Estimates for ideal, clean interfaces

formula	theory	remark	ideal work of separation [J/m2]
PrBr$_{3}$(10-10) [P6$_{3}$/m]/Si$_{3}$N$_{4}$(10-10) [P6$_{3}$/m] stack	estimated r2SCAN+rVV10	-	0.51
Ce(001) bonded to TiAl-terminated Ti$_{3}$AlC(111)	estimated r2SCAN+rVV10	this method has passed no lab check, and failed one on pairs that react	2.79
Nb$_{3}$B$_{4}$(101) [Immm]/SnO$_{2}$(100) [P4$_{2}$/mnm] stack	estimated r2SCAN+rVV10	this method failed a lab check: work of separation	3.3
Sn(101) [I4$_{1}$/amd]/Nb$_{2}$O$_{5}$(100) [C2/c] stack	estimated r2SCAN+rVV10	this method failed a lab check: work of separation	0.5
P4/mmm TaRu(111) on Fd-3m PrPt2(100)	estimated r2SCAN+rVV10	-	4.18
ScAl$_{3}$(110) [Pm-3m]/Nb$_{4}$O$_{5}$(100) [P4$_{2}$/nmc] stack	estimated r2SCAN+rVV10	-	2.64
P6/mmm LaZn5(0001) on Pm-3m TiIr3(100)	estimated r2SCAN+rVV10	-	4.55
Gd$_{2}$BiO$_{2}$(001) [I4/mmm]/FeRh(110) [Pm-3m] stack	estimated r2SCAN+rVV10	-	2.72
Fm-3m ScB12(110) on Fm-3m LuS(100)	estimated r2SCAN+rVV10	-	2.69
NiSi(111) [Pnma]/Nb(110) [Im-3m] stack	estimated r2SCAN+rVV10	-	4.1
Mo(110) bonded to MoN(0001)	estimated r2SCAN+rVV10	this method has passed no lab check, and failed one on pairs that react	4.9
ScAl$_{3}$(110) [Pm-3m]/In(001) [I4/mmm] stack	estimated r2SCAN+rVV10	-	1.85
DyH$_{2}$(111) [Fm-3m]/Bi$_{2}$O$_{2}$Se(112) [I4/mmm] stack	estimated r2SCAN+rVV10	this method failed a lab check: work of separation	1.61
TbMg(100) [Pm-3m]/BaPd(010) [Cmcm] stack	estimated r2SCAN+rVV10	-	1.29
Pa(101) [I4/mmm]/Li(111) [Im-3m] stack	estimated r2SCAN+rVV10	-	2.18
Ba$_{2}$PdF$_{6}$(100) [Cmce]/Li$_{3}$NbO$_{4}$(100) [I-43m] stack	estimated r2SCAN+rVV10	-	0.69